BaPt5Ge2 (Immm) was studied in ML-r2SCAN, where its Young's modulus equals 141 GPa.
tetragonal Sr$_2$La$_2$BaRu$_3$O$_{12}$ (No. 99) was studied in ML-r2SCAN, where its Young's modulus equals 197 GPa.
monoclinic Cu$_2$BiAs$_8$ (No. 15) was studied in ML-r2SCAN+rVV10, where its Young's modulus equals 67 GPa.
Within ML-r2SCAN, Mg3Sc8Bi2O20 (Fddd) is found to have a Young's modulus of 189 GPa.
trigonal BaSn$_2$Te$_3$ (No. 164) was studied in ML-r2SCAN+rVV10, where its Young's modulus equals 58 GPa.
K3Nb6O16 (C2/m) was studied in ML-r2SCAN, where its Young's modulus equals 173 GPa.
rhombohedral Cs$_2$Ba$_2$S$_9$ (No. 146) was studied in ML-r2SCAN+rVV10, where its Young's modulus equals 25.1 GPa.
Ta3SiN4 (Pm-3m) was studied in ML-r2SCAN, where its Young's modulus equals 198 GPa.